Estimates for ideal, clean interfaces

We ran ML-r2SCAN+rVV10 on the ZrTe (101̄0) [P6̄m2]/BiOI (001) [P4/nmm] interface (remark: this method failed a lab check: work of separation) and found that its work of separation is 0.2 J/m².
We ran ML-r2SCAN+rVV10 on the WTe₂ (001) [Pmn2₁]/LaSn₃ (110) [Pm3̄m] interface and found that its work of separation is 0.7 J/m².
When the Mo₂GaC (0001) [P6₃/mmc]/YIr₂ (110) [Fd3̄m] interface is calculated with ML-r2SCAN+rVV10, the work of separation is 5 J/m².
When the Na₂Te (111) [Fm3̄m]/PbS (100) [Fm3̄m] interface is calculated with ML-r2SCAN+rVV10, the work of separation is 0.4 J/m².
When the Co₂MnSi (111) [Fm3̄m]/Cu₃Au (111) [Pm3̄m] interface is calculated with ML-r2SCAN+rVV10, the work of separation is 3.1 J/m².
We ran ML-r2SCAN+rVV10 on the Co (0001) [P6₃/mmc]/CaPdF₆ (011̄2) [R3̄] interface (remark: this method failed a lab check: work of separation) and found that its work of separation is 2.2 J/m².
When the Cr (110) [Im3̄m]/TiPtGe (110) [F4̄3m] interface is calculated with ML-r2SCAN+rVV10 (remark: this method failed a lab check: work of separation), the work of separation is 4 J/m².
We ran ML-r2SCAN+rVV10 on the ScB₂ (101̄1) [P6/mmm]/LaGaO₃ (100) [Pnma] interface (remark: this method failed a lab check: work of separation) and found that its work of separation is 2.3 J/m².